# Output of a DFT surrogate for known or invented materials

crystal  space group  system  theory  remark  result
interface between Na (110) and molybdenum disilicide-structured MoSi$_2$ (101)  -  -  ML-r2SCAN+rVV10  this method failed a lab check  work of separation (WoS) 1.51 J/m²
InNOF$_6$  Pa-3  -  ML-DFT-HSE06  -  predicted band gap 5.45 eV
V-Co-Pd compound V$_2$Co$_2$Pd  P4/mbm  -  ML-DFT-r2SCAN  -  plasma frequency 2.58 eV
amorphous B55N37H8 at 2.559 g/cm³  -  -  ML-DFT-r2SCAN  a learned potential made the glass  ε$_s$ 8.8
BiScO$_3$/NaTaO$_3$ heterojunction, (001) orientation, at the in-plane lattice constant of SrHf$_{0.25}$Ti$_{0.75}$O$_3$  -  -  an ML model of a dielectric-dependent hybrid with spin–orbit coupling  this method failed a lab check  electron barrier from the first layer into the second layer -0.20 eV
Cu-Au-In compound CuAu$_{14}$In  Amm2  -  ML-DFT-r2SCAN  -  plasma frequency 6.92 eV
Sc-Ti compound ScTi$_3$  P6$_3$/mmc  -  ML-r2SCAN, quasi-harmonic to first order  -  average linear CTE at room temperature (r2SCAN) 8.1 ppm/°C
amorphous SiO$_2$-PbO (molar ratio 75:25)  -  -  ML-r2SCAN+rVV10  a learned potential made the glass  Young's modulus (Y) 48.9 GPa
amorphous Zr$_{63}$S$_{23}$Sb$_{14}$  -  -  ML-r2SCAN with HSE06's shift  a learned potential made the glass; this method failed a lab check  predicted Tauc optical gap 2.73 eV
GaN (10-10) with a ScCo$_2$ overlayer  -  -  ML-DFT-r2SCAN  -  γ$_{int}$ 0.76 J/m²
Ga$_4$SiTe$_4$  I-4  -  ML-HSEsol  -  static dielectric constant κ 12.3
Ca$_2$ZnCdGa$_8$O$_{16}$  P1  -  ML-HSEsol  -  predicted band gap 3.83 eV
C$_4$H$_6$O$_7$Sr  P2$_1$  (001) surface  ML-DFT-r2SCAN  -  VBM depth below vacuum 6.60 eV
amorphous Zr$_{0.94}$Ca$_{0.06}$O$_{0.78}$N$_{0.78}$  -  -  ML-r2SCAN+rVV10  a learned potential made the glass  mass density 5.42 g/cm³
CdZnTe$_2$ (001) with a VPt overlayer  -  -  ML-DFT-r2SCAN  -  γ$_{int}$ 1.11 J/m²
Al$_{0.5625}$Ga$_{0.4375}$As$_{0.8125}$P$_{0.1875}$/AlAs heterojunction, (110) orientation, at the in-plane lattice constant of InP  -  -  ML-HSE06 with spin–orbit coupling  this method failed a lab check  hole barrier from the first layer into the second layer 0.22 eV
P2H15C4NO2  C2  -  ML-r2SCAN+rVV10  -  predicted band gap 5.56 eV
HfO$_2$/Ga$_3$Y interface  -  -  ML-DFT-r2SCAN  a learned potential made the glass  unrelaxed W$_{sep}$ 1.88 J/m²
Al6Ga14CuRu8  P3  -  ML-DFT-r2SCAN  -  ΔH$_f$ -0.40 eV per atom
Ge2ScHfO6  R-3  -  ML-r2SCAN+U and HSE06  -  electronic contribution to the dielectric constant 4.09
Na$_4$GaAl$_2$Si$_3$O$_{12}$I  Cc  native Ga interstitial (Ga$_{i}$), in the growth environment that most promotes this defect  ML-r2SCAN with HSE06 band edges  further charges may be stable  formation energy (E$_F$ = E$_g$/2) 2.56 eV
CsBF$_4$  Pnma  In-for-B substitution (In$_{B}$)  ML-r2SCAN with HSE06 band edges  further charges may be stable  trap level E$_t$ − E$_v$ (+/0) 2.67 eV
GaAs$_{0.3125}$P$_{0.6875}$/Al$_{0.125}$Ga$_{0.875}$As$_{0.9375}$Sb$_{0.0625}$ heterojunction, (001) orientation, at the in-plane lattice constant of AlP  -  -  ML-HSE06 with spin–orbit coupling  this method failed a lab check  hole barrier from the first layer into the second layer -0.52 eV
Ni$_3$Sn$_4$ (001)/Cu$_2$CdGeTe$_4$ (001)  -  -  ML-r2SCAN+rVV10 with HSE06 band edges  this method failed a lab check  Φ$_{Bn}$ 0.11 eV